Q: What does ML-r²SCAN give for TiCuGe (space group #139)?
A: The Drude plasma frequency is 3.77 eV.